orthorhombic Be2ZnTe3 (Imm2, No. 44) was studied in ML-r2SCAN+rVV10, where its electron band mass equals 0.38 m₀.
monoclinic C2H4N8O2Zn (C2/c, No. 15) was studied in ML-DFT (r2SCAN), where its electron band mass equals 6.7 m₀.
triclinic Zr2ZnO4 (P1, No. 1) was studied in ML-r2SCAN+U, where its electron band mass equals 1.31 m₀.
Y2ZnS4 (Fd-3m) was studied in ML-DFT (r2SCAN), where its electron band mass equals 0.258 m₀.
GeS2F12 (Pnnm) was studied in ML-r2SCAN+rVV10, where its electron band mass equals 2.58 m₀.
Within ML-DFT (r2SCAN), cubic Sm3NaF10 (Fm-3m, No. 225) is found to have an electron band mass of 1.06 m₀.
Within ML-r2SCAN+U, triclinic MnNiSiO5 (P-1, No. 2) is found to have an electron band mass of 3.3 m₀.
monoclinic PbAgRbF6 (P2_1, No. 4) was studied in ML-DFT (r2SCAN), where its electron band mass equals 0.87 m₀.
Within ML-r2SCAN+U, Mn3In2Br8 (C2/m) is found to have an electron band mass of 1.71 m₀.
Within ML-r2SCAN+rVV10, Li2BiTaO6 (R3) is found to have an electron band mass of 0.65 m₀.
Within ML-r2SCAN+rVV10, monoclinic Sn2Ge9Si4 (C2, No. 5) is found to have an electron band mass of 0.219 m₀.
Within ML-r2SCAN+rVV10, triclinic C15Na17NO2S (P-1, No. 2) is found to have an electron band mass of 1.17 m₀.
Sr4NdAg2AsO9 (P212121) was studied in ML-DFT (r2SCAN), where its electron band mass equals 0.61 m₀.
Within ML-r2SCAN+rVV10, monoclinic Al2Se2BrCl (Cm, No. 8) is found to have an electron band mass of 0.42 m₀.
monoclinic Sr2AsO4 (P2_1/c, No. 14) was studied in ML-r2SCAN+U, where its electron band mass equals 1.28 m₀.
Within ML-r2SCAN+rVV10, rhombohedral GaDy3Li4O8 (R-3, No. 148) is found to have an electron band mass of 0.55 m₀.
Within ML-DFT (r2SCAN), orthorhombic RhInSr2S5 (Cmc2_1, No. 36) is found to have an electron band mass of 0.74 m₀.
triclinic MoLa2P4O12 (P-1, No. 2) was studied in ML-DFT (r2SCAN), where its electron band mass equals 19.4 m₀.
Within ML-r2SCAN+rVV10, triclinic C24H20Zn3N10O10 (P-1, No. 2) is found to have an electron band mass of 12.5 m₀.
triclinic Sn3Cr2GeO7 (P1, No. 1) was studied in ML-r2SCAN+U, where its electron band mass equals 0.88 m₀.
Within ML-r2SCAN+rVV10, Rb2LiVS4 (P-1) is found to have an electron band mass of 3.2 m₀.
Within ML-DFT (r2SCAN), triclinic YAgMo2O8 (silver yttrium molybdate) (P-1, No. 2) is found to have an electron band mass of 2.37 m₀.
Within ML-DFT (r2SCAN), Cd8GaP15 (P1) is found to have an electron band mass of 0.38 m₀.
Within ML-DFT (r2SCAN), monoclinic Sc2YNa3Se6 (C2/m, No. 12) is found to have an electron band mass of 0.70 m₀.
RbNiTcBr6 (C2) was studied in ML-r2SCAN+U+rVV10, where its electron band mass equals 12.4 m₀.
monoclinic LiHCl2 (Cm, No. 8) was studied in ML-r2SCAN+rVV10, where its electron band mass equals 0.52 m₀.
Within ML-r2SCAN+rVV10, NaAcTeS (R3m) is found to have an electron band mass of 0.55 m₀.
monoclinic NbMnYCaO6 (Pc, No. 7) was studied in ML-DFT (r2SCAN), where its electron band mass equals 5.4 m₀.
Within ML-r2SCAN+rVV10, tetragonal BiOS (I4/mmm, No. 139) is found to have an electron band mass of 0.31 m₀.
orthorhombic Zn8Si3GeTe16 (Pmmm, No. 47) was studied in ML-DFT (r2SCAN), where its electron band mass equals 0.42 m₀.
K2CO3 (C2/c) was studied in ML-DFT (r2SCAN), where its electron band mass equals 0.62 m₀.
Within ML-DFT (r2SCAN), trigonal Ga2SrGe2O8 (P-3c1, No. 165) is found to have an electron band mass of 0.40 m₀.